Estimated by a model fitted to DFT

compound, method, remark, W_sep [J/m²]
CuGaS2(101) (I-42d) covered by Ni3Si(111) (Pm-3m), ML-estimated r2SCAN+rVV10, this method failed a lab check: work of separation, 1.55
LaGa2(10-12) (P6/mmm) covered by LaSe(100) (Fm-3m), ML-estimated r2SCAN+rVV10, -, 1.43
Zr5Si3(0001) (P63/mcm) covered by NbAu2(11-20) (P6/mmm), ML-estimated r2SCAN+rVV10, -, 3.54
LaRu2(110) (Fd-3m) covered by LiPb(10-11) (R-3m), ML-estimated r2SCAN+rVV10, -, 2.17
WN(0001) (P-6m2) covered by LaPt2(111) (Fd-3m), ML-estimated r2SCAN+rVV10, -, 4.81
ScB2(10-11) (P6/mmm) covered by MoO2(001) (P42/mnm), ML-estimated r2SCAN+rVV10, -, 2.6
TaGe2(10-11) (P6222) covered by NiMnSb(111) (F-43m), ML-estimated r2SCAN+rVV10, -, 2.95
Cu2MgSiSe4(010) (Pmn21) covered by LaCd(100) (Pm-3m), ML-estimated r2SCAN+rVV10, this method failed a lab check: work of separation, 1.99
CaPdF6(01-12) (R-3) covered by Pt2Si3(0001) (P63/mmc), ML-estimated r2SCAN+rVV10, this method failed a lab check: work of separation, 2.59
P6/mmm YB2(11-20) on I4/m Ba2CaWO6(110), ML-estimated r2SCAN+rVV10, this method failed a lab check: work of separation, 1.7
R3m GeTe(11-20) on Pnma GdAlO3(100), ML-estimated r2SCAN+rVV10, -, 0.49
Hf(0001) in contact with olivine-structured BeAl2O4(100), ML-estimated r2SCAN+rVV10, this method failed a lab check: a work of adhesion's change between two substrates, 2.17